Properties predicted by machine learning for known or invented materials (not calculations):

Calculations on ThIn2 (P6/mmm, #191) with ML-DFT-r2SCAN yield a sunlight absorbed by an opaque piece of 40.2 %.
With ML-DFT-r2SCAN, we obtain for DyMoB4 (Pbam, #55) a Young's modulus of 470 GPa.